BaHf0.75Sn0.25O3/K0.5Na0.5Ta0.75Nb0.25O3 on PbSnO3(001) by an ML model of a dielectric-dependent hybrid+SOC (remark: this method failed a lab check) → valence band offset of the first layer with respect to the second layer -0.49 eV
interface of NaNbO3 with LaScO3, pseudomorphic on KTa0.25Nb0.75O3(001) by an ML model of a dielectric-dependent hybrid+SOC (remark: this method failed a lab check) → valence band offset of the first layer with respect to the second layer 0.07 eV
interface of BaSnO3 with LaY0.5Al0.5O3, pseudomorphic on K0.5Ag0.5NbO3(001) by an ML model of a dielectric-dependent hybrid+SOC (remark: this method failed a lab check) → valence band offset of the first layer with respect to the second layer -0.66 eV
LaAlO3/Sr0.5Pb0.5HfO3 on Sr0.5Pb0.5HfO3(001) by an ML model of a dielectric-dependent hybrid+SOC (remark: this method failed a lab check) → valence band offset of the first layer with respect to the second layer -0.60 eV
interface of BaGe0.5Sn0.5O3 with Ba0.5Sr0.5Zr0.75Sn0.25O3, pseudomorphic on BaZrO3(001) by an ML model of a dielectric-dependent hybrid+SOC (remark: this method failed a lab check) → valence band offset of the first layer with respect to the second layer 0.49 eV
PbHfO3/BiAl0.25Sc0.75O3 on KNbO3(001) by an ML model of a dielectric-dependent hybrid+SOC (remark: this method failed a lab check) → valence band offset of the first layer with respect to the second layer -0.07 eV
interface of β-In0.5Al1.5O3 with β-Ga0.75Al1.25O3, pseudomorphic on β-AlGaO3(001) by an ML model of a dielectric-dependent hybrid+SOC (remark: this method failed a lab check) → valence band offset of the first layer with respect to the second layer 0.07 eV
β-Al0.25In0.5Ga1.25O3/β-Ga2O3 on β-AlGaO3(010) by an ML model of a dielectric-dependent hybrid+SOC (remark: this method failed a lab check) → valence band offset of the first layer with respect to the second layer 0.23 eV
interface of NaTaO3 with BiScO3, pseudomorphic on KTaO3(001) by an ML model of a dielectric-dependent hybrid+SOC (remark: this method failed a lab check) → valence band offset of the first layer with respect to the second layer -0.88 eV
interface of NaTaO3 with PbSnO3, pseudomorphic on NdGaO3(001) by an ML model of a dielectric-dependent hybrid+SOC (remark: this method failed a lab check) → valence band offset of the first layer with respect to the second layer -0.97 eV
interface of β-AlGa0.5In0.5O3 with β-In0.5Al1.5O3, pseudomorphic on β-Al0.5In0.25Ga1.25O3(010) by an ML model of a dielectric-dependent hybrid+SOC (remark: this method failed a lab check) → valence band offset of the first layer with respect to the second layer 0.18 eV
interface of AgTaO3 with Pb0.5Sr0.5SnO3, pseudomorphic on SrSnO3(001) by an ML model of a dielectric-dependent hybrid+SOC (remark: this method failed a lab check) → valence band offset of the first layer with respect to the second layer 0.05 eV
interface of Ca0.5Ba0.5HfO3 with Sr0.5Ba0.5TiO3, pseudomorphic on KNbO3(001) by an ML model of a dielectric-dependent hybrid+SOC (remark: this method failed a lab check) → valence band offset of the first layer with respect to the second layer -0.74 eV
KTa0.75Sb0.25O3/KTa0.5Sb0.5O3 on KTaO3(001) by an ML model of a dielectric-dependent hybrid+SOC (remark: this method failed a lab check) → valence band offset of the first layer with respect to the second layer 0.11 eV
interface of β-AlGaO3 with β-Al0.25In0.25Ga1.5O3, pseudomorphic on β-Al0.75In0.25GaO3(010) by an ML model of a dielectric-dependent hybrid+SOC (remark: this method failed a lab check) → valence band offset of the first layer with respect to the second layer -0.02 eV
interface of YScO3 with Y0.5La0.5ScO3, pseudomorphic on PrScO3(001) by an ML model of a dielectric-dependent hybrid+SOC (remark: this method failed a lab check) → valence band offset of the first layer with respect to the second layer 0.06 eV